Machine-learning estimates, not calculations

ML-predicted HSE06 run on 4H-SiC, Bi substituting for C next to one Cu atom in an interstitial position finished: binding energy of the neutral pair = 1.27 eV
surrogate HSE06 run on monoclinic HfO2 [P21/c], Fe_Hf-Li_i pair finished: pair binding energy (Fe_Hf(0) + Li_i(+1) → Fe_Hf–Li_i(+1)) = 0.39 eV
ML-estimated HSE06 run on alpha-GaN, F on N's site next to interstitial Ga finished: fixed-charge binding energy for F_N(+2) + Ga_i(+3) → F_N–Ga_i(+5) = -2.47 eV